| Crystal | Symmetry | Theory | Efficiency of an ideal solar cell 0.5 μm thick by direct absorption [%] |
|---|---|---|---|
| TiGe(CO3)2 | C2/c | ML-r²SCAN shifted to the HSE06 gap | 2.7 |
| AgAs4Li5Sr3 | No. 150 | ML-r²SCAN+rVV10 shifted to the HSE06 gap | 27.5 |
| C8H10N4NiO6 | P21/c | ML-r²SCAN+rVV10 shifted to the HSE06 gap | 0.0 |
| Cr2FeNbO10 | No. 12 | ML-r²SCAN+U+rVV10 shifted to the HSE06 gap | 3.4 |
| As2PS3 | No. 14 | ML-r²SCAN shifted to the HSE06 gap | 5.6 |
| As4Be5NaRb | No. 2 | ML-r²SCAN shifted to the HSE06 gap | 15.6 |
| CrGeO6Zn | No. 163 | ML-r²SCAN shifted to the HSE06 gap | 21.4 |
| Br6GeNa2Sr | No. 146 | ML-r²SCAN+rVV10 shifted to the HSE06 gap | 0.0 |
| GeRbSbTe3 | No. 11 | ML-r²SCAN+rVV10 shifted to the HSE06 gap | 24.9 |
| TlMgSbF6 | Imma | ML-r²SCAN shifted to the HSE06 gap | 0.0 |
| Dy2O5PtSr | No. 127 | ML-r²SCAN shifted to the HSE06 gap | 0.0 |
| Ga9Mg3Sb7Se12 | No. 26 | ML-r²SCAN shifted to the HSE06 gap | 21.6 |
| BaPa2Rb2Se7 | No. 11 | ML-r²SCAN shifted to the HSE06 gap+SOC | 22.0 |
| tetrapotassium diphosphate | No. 19 | ML-r²SCAN shifted to the HSE06 gap | 0.0 |
| In2MnS3Se | No. 1 | ML-r²SCAN shifted to the HSE06 gap | 12.8 |
| AlMgMoO10ScW | No. 102 | ML-r²SCAN shifted to the HSE06 gap | 2.2 |
| half-Heusler HoPtSb | - | ML-r²SCAN shifted to the HSE06 gap | 21.1 |
| CaCl2N2 | No. 12 | ML-r²SCAN+rVV10 shifted to the HSE06 gap | 0.0 |
| ordered NaI0.25Cl0.75 | No. 121 | ML-r²SCAN+rVV10 shifted to the HSE06 gap | 0.0 |
| (NH4)2SnP4O13 | P-1 | ML-r²SCAN+rVV10 shifted to the HSE06 gap | 0.0 |
| Cl6InKPa | No. 163 | ML-r²SCAN+rVV10 shifted to the HSE06 gap | 0.1 |
| germanium ditelluride | No. 71 | ML-r²SCAN+rVV10 shifted to the HSE06 gap | 2.2 |
| O24S7Se | No. 175 | ML-r²SCAN+rVV10 shifted to the HSE06 gap | 0.3 |
| Pb3Zn3(BO3)4 | P63/m | ML-r²SCAN shifted to the HSE06 gap | 0.0 |